Rough figures, taken from calculations and perturbed at random.

We consider the D03 LaMg₃(111)/trigonal Pd₃P₂S₈(0001) contact (remark: this method failed a lab check: a barrier's change between two metals on one substrate), for which the approximate r²SCAN+rVV10 with HSE06 band edges barrier height ΦBp is 1.83 eV.
For cubic SrTiO₃(110) grown on α-SrUO₄(112̄0), the approximate r²SCAN+rVV10 work of separation per unit area is 1.48 J/m².
We report the approximate r²SCAN+rVV10 with HSE06 band edges valence band offset of the film with respect to the substrate for R-3m Ba3V2O8(0001) on P3121 GaPO4(0001) as about 1.2 eV.
The barrier height ΦBp for a PtGe contact on InGaAs₂(001) (remark: this method failed a lab check: a barrier's change between two contacts on one III–V crystal; this method failed a lab check: a barrier's change between two nitrides or other such compounds on Si or Ge), according to approximate r²SCAN with HSE06 band edges, is about 0.60 eV.
The approximate r2SCAN functional places the energy to transfer the dopant from the In₀.₂₅Ga₀.₇₅N interior to the interface for In₀.₂₅Ga₀.₇₅N on (0001) GaN with As substitution for N at the interface (2.85×10¹⁴ cm⁻²) at -0.11 eV.
Density functional theory with approximate r²SCAN+rVV10 puts the work of separation per unit area for fcc Au(111) grown on tetragonal Sr₄As₂O(001) (remark: this method failed a lab check: work of separation) at 1.2 J/m².
Q: What is the approximate HSE06+SOC valence band offset of the first layer with respect to the second layer for the interface of GaSb with CdS₀.₀₆₂₅Se₀.₉₃₇₅, (110) orientation, at the in-plane lattice constant of GaSb? A: about 1.34 eV.
Checked the approximate HSE06 pairing energy (isolated defects minus complex) for neutral pair from neutral constituents for a pair made of a substitutional magnesium impurity at the aluminum site and an oxygen-site vacancy in theta-aluminium oxide and got 3.2 eV.
Our approximate r2SCAN estimate of the lowest calculated energy vs. the NN pair (charge -3, separation 4.45 Å) for a pair made of a substitutional calcium impurity at the hafnium site and a substitutional nitrogen impurity at the oxygen site in baddeleyite-type hafnium dioxide is about -0.05 eV.
For a pair made of a selenium-site vacancy and a selenium-site vacancy in zinc-blende ZnSe, approximate HSE06 gives the metastable Ec − ε(3+/2+) as about 2.1 eV.
The approximate HSE06 data give the ε(-/2-) − Ev for a pair made of a substitutional magnesium impurity at the gallium site and a gallium-site vacancy in β-gallia (C2/m) (remark: Mg_Ga–v_Ga(-1) has rearranged away from the named sites; Mg_Ga–v_Ga can rearrange into a lower defect) as 1.9 eV.
In the approximate r²SCAN+rVV10 with HSE06 band edges description of tetragonal Cu₂WS₄(001) covered by zircon-type HfSiO₄(101), the conduction band offset of the film with respect to the substrate is about 4.92 eV.
In the case of S on As's site next to Si on In's site in CuAu-I ordered InGaAs2 (P-4m2, an ordered alloy), the pairing energy (isolated defects minus complex) for neutral pair from neutral constituents from approximate HSE06 is -0.74 eV.
Density functional theory with approximate r2SCAN puts the energy to transfer the dopant from the Si₀.₅Ge₀.₅ interior to the interface for Si₀.₅Ge₀.₅ on (110) Si with As substitution for either Ge or Si at the interface (1.19×10¹⁴ cm⁻²) (remark: the alloy is an ordered stand-in) at about 0.00 eV.
For monoclinic HfO₂(111̄) covered by tetragonal Ag₂BaGeS₄(001), approximate r²SCAN+rVV10 with HSE06 band edges gives the conduction band offset of the film with respect to the substrate as about -1.37 eV.
In this work, the energy to transfer the dopant from the GaAs interior to the interface for Si incorporated on Ga or In sites at the In₀.₂₅Ga₀.₇₅As/GaAs(001) heterojunction interface (1.56×10¹⁴ cm⁻²) at the approximate HSE06 level is -0.04 eV.
[approximate HSE06] The metastable Ec − ε(-/2-) for a pair made of a substitutional yttrium impurity at the hafnium site and hydrogen at an interstitial site in ferroelectric orthorhombic hafnium dioxide is about 3.43 eV.
